Machine-learning estimates, not calculations

surrogate HSE predicts that As(Ga)–In(Ga) in GaAs (gallium arsenide) (remark: shallow levels aren't counted) has a (+2/+1) double donor level above the valence band of 0.46 eV. ML-predicted HSE gives Cl(N)–I(N) in GaN (gallium nitride) (remark: shallow levels aren't counted) a (+4/+2) transition level above the valence band of 2.22 eV. ML-estimated HSE predicts that In(Si)–V(N) in β-Si3N4 (remark: shallow levels aren't counted) has a (0/−1) acceptor level above the valence band of 3.43 eV. ML-predicted HSE gives B on In's site next to Ti on In's site in zinc-blende InP (space group F-43m) (remark: shallow levels aren't counted) a (+1/0) donor level above the valence band of 1.01 eV. estimated HSE predicts that Ca(Mg)–Te(O) in MgO (magnesium oxide) (remark: shallow levels aren't counted) has a (+2/+1) double donor level above the valence band of 1.38 eV. estimated HSE gives Al on Zn's site next to a vacancy of Zn in ZnTe (space group F-43m) (remark: shallow levels aren't counted) a (+1/0) donor level above the valence band of 0.07 eV. surrogate HSE predicts that As(S)–N(i) in cubic ZnS (remark: shallow levels aren't counted) has a (+2/+1) double donor level above the valence band of 0.3 eV. ML-estimated HSE gives As on Ge's site next to C on Ge's site in rutile GeO2 (space group P42/mnm) (remark: shallow levels aren't counted) a (+2/+1) double donor level above the valence band of 0 eV.